The following values are all machine-learning estimates of the named functional's results, rather than calculations or measurements. Some random noise has been added.

ML-r2SCAN predicts the relaxed separation energy per unit area for rutile-type IrO2(100) coated with TiAl(101), with 5.7e14 O atoms per square centimetre at the boundary (remark: not checked against measurements) to be 4.02 J/m².
Note on the F interstitial trapped by the dopant-decorated vacancy TeV in silicon: trap binding energy (last interstitial only, all species neutral, positive if trapped) with ML-HSE06 is 3.3 eV.
ML-HSE06 full dissociation energy (cost of separating the cluster into a vacancy and individual dopants, all neutral) for a complex of one vacancy and two As and one Bi on adjoining lattice sites in Ge (Fd-3m): 4.65 eV.
For reference, the ML-r2SCAN segregation energy per atom (most stable interface position minus a position inside the semiconductor) for an interstitial Mn atom at the HfRh3 (relaxed from COD 1537856)/Si(110) interface (remark: an idealized interface) is -3.05 eV.
Our ML-r2SCAN+rVV10 estimate of the relaxed separation work (lower of the values for leaving the impurity on the film or on the substrate) for Ga(010)/Al2O3(01-12) (corundum structure) with O at 3/4 monolayer coverage between film and substrate (remark: this method failed a lab check: a work of adhesion's change between two substrates) is 1.6 J/m2.
The value we adopt for the ML-r2SCAN+rVV10 relaxed work of separation of Ni(001) in contact with baddeleyite-type ZrO2(-111) across an interface containing H at a dose of 1.1e15 cm^-2 (remark: this method failed a lab check: a work of adhesion's change between two substrates) is 0.89 J/m2.
